Crystal  Space group  Method  Cohesive energy Ec [eV/atom]
Ba8Ca8NbAl6Ge2C3  P4mm  ML-DFT-r2SCAN  3.54
InPd4Sr  C2, #5  ML-DFT-r2SCAN  3.99
Al2GaIr6O18  F222  ML-DFT-r2SCAN  5.22
Br3Cl8CsI9K3Sn8  Cmcm, #63  ML-DFT-r2SCAN  2.82
CoMoScZn2  Imm2, #44  ML-DFT-r2SCAN  3.57
BaGa3Zn  I4mm, #107  ML-DFT-r2SCAN  2.82
Au21Cs27Ir2SbSn7Zr2  P-1, #2  ML-DFT-r2SCAN  2.72
Pt5SnGe  P4/mmm  ML-DFT-r2SCAN  5.54
BeS6ScY2  P21/c, #14  ML-DFT-r2SCAN  5.25
InPdSc2Y  P4/mmm, #123  ML-DFT-r2SCAN  4.35
Au3Mg3Zn2  Immm, #71  ML-DFT-r2SCAN  2.71
Sr3Cd2P2Se2  R-3m  ML-r²SCAN+rVV10  3.80
B3GaO10Sr2Zn2  P-1, #2  ML-DFT-r2SCAN  5.68
Mg3SnN4  P-1  ML-r²SCAN+rVV10  4.13
Ge15NiO56Sc16  R-3m, #166  ML-DFT-r2SCAN  5.97
Ce2Ir15Ni2  R-3m  ML-DFT-r2SCAN  6.87
NaLi5Mo2S3Se4  P312  ML-r²SCAN+rVV10  3.94
Sr5Ga2Bi6  Pbam  ML-r²SCAN+rVV10  3.18
Sc2TeY  Cmcm, #63  ML-DFT-r2SCAN  4.39
Cs3LaO2Sb2Te3  C2/m, #12  ML-DFT-r2SCAN  3.68
In2N3TiY3  P-3m1, #164  ML-DFT-r2SCAN  5.39
CaRuSc2  P4/mmm, #123  ML-DFT-r2SCAN  4.40
AuCrRhO6  P-31c  ML-DFT-r2SCAN  4.22
Ca3Co2Hg7  C2/m  ML-DFT-r2SCAN  1.95
CoNiB6Pt4  P212121  ML-DFT-r2SCAN  5.98
Ir4Ni5  P21/m, #11  ML-DFT-r2SCAN  5.74
MgSi2Y6  Immm, #71  ML-DFT-r2SCAN  4.43
In5Mg6Sc  Immm, #71  ML-DFT-r2SCAN  2.34
La8NbIn2  C2/m  ML-DFT-r2SCAN  4.09
Sc4Ag3Gd  Pmm2  ML-DFT-r2SCAN  3.82
La4S2SeTe  P2/m, #10  ML-r²SCAN+rVV10  5.78
AsSrU  P4/nmm, #129  ML-r²SCAN+rVV10  4.54